Values estimated by a neural network for materials that may not exist (not first-principles results).

When amorphous Al14B8Fe78 is calculated with ML-r2SCAN (remark: a learned potential made the glass), the formation energy is 0.02 eV/atom.
We ran ML-r2SCAN+rVV10 on amorphous SiBaAlOxNy (Si:Ba:Al = 47:31:22, O:N = 73:27) (remark: a learned potential made the glass) and found that its formation energy is -2.64 eV/atom.
When amorphous As56Se44 is calculated with ML-r2SCAN+rVV10 (remark: a learned potential made the glass), the formation energy is 0.01 eV/atom.
We ran ML-r2SCAN+rVV10 on amorphous Si–B–H (7 at.% Si, 85 at.% B and 8 at.% H, 1.956 g/cm3) (remark: a learned potential made the glass) and found that its formation energy is 0.25 eV/atom.
When amorphous Cr18Si58Zr24 is calculated with ML-r2SCAN (remark: a learned potential made the glass), the formation energy is -0.24 eV/atom.
When amorphous Ni70Zr17Si13 is calculated with ML-r2SCAN (remark: a learned potential made the glass), the formation energy is -0.38 eV/atom.
We ran ML-r2SCAN+rVV10 on amorphous Ta0.53Ga0.47O2.03 (remark: a learned potential made the glass) and found that its formation energy is -2.61 eV/atom.
We ran ML-r2SCAN+rVV10 on amorphous Sn46Zn36In18 oxide (remark: a learned potential made the glass) and found that its formation energy is -1.71 eV/atom.
We ran ML-r2SCAN+rVV10 on amorphous Y0.62Bi0.38O1.5 (remark: a learned potential made the glass) and found that its formation energy is -2.88 eV/atom.
When amorphous Co80P13Y7 is calculated with ML-r2SCAN (remark: a learned potential made the glass), the formation energy is -0.12 eV/atom.
When amorphous Hf50Al50 oxynitride with 45% N is calculated with ML-r2SCAN+rVV10 (remark: a learned potential made the glass), the formation energy is -2.55 eV/atom.
When amorphous Ga63Ni31Si6 is calculated with ML-r2SCAN+rVV10 (remark: a learned potential made the glass), the formation energy is -0.15 eV/atom.
When amorphous Hf0.58Ti0.42O2 is calculated with ML-r2SCAN+rVV10 (remark: a learned potential made the glass), the formation energy is -3.56 eV/atom.
When amorphous Al0.78Hf0.22O1.61 is calculated with ML-r2SCAN+rVV10 (remark: a learned potential made the glass), the formation energy is -3.35 eV/atom.
When amorphous Al0.78Sc0.22O1.5 is calculated with ML-r2SCAN+rVV10 (remark: a learned potential made the glass), the formation energy is -3.36 eV/atom.
We ran ML-r2SCAN+rVV10 on amorphous Hf0.47Ta0.45Y0.08O2.185 (remark: a learned potential made the glass) and found that its formation energy is -3.42 eV/atom.